Estimates for ideal, clean interfaces

We ran estimated r²SCAN+rVV10 on the PtGe(001) (Pnma)/CoPt(001) (P4/mmm) interface and found that its work of separation W_sep is 3.13 J/m^2.
We ran estimated r²SCAN+rVV10 on the Tm(0001) (P63/mmc)/Er(10-11) (P63/mmc) interface and found that its work of separation W_sep is 2.39 J/m^2.
We ran estimated r²SCAN+rVV10 on the YGe3(010) (Cmcm)/Co(110) (Fm-3m) interface and found that its work of separation W_sep is 3.84 J/m^2.
We ran estimated r²SCAN+rVV10 on the Hf(10-10) (P63/mmc)/6H SiC(10-10) interface (remark: this method failed a lab check: work of separation) and found that its work of separation W_sep is 5.31 J/m^2.